formula; space group; system; functional; result
BaZnP2O7; No. 2; (001) facet; ML-r²SCAN; surface energy 0.49 J/m²
Tl3HgO4; No. 221; -; ML-r²SCAN; shear modulus 25.9 GPa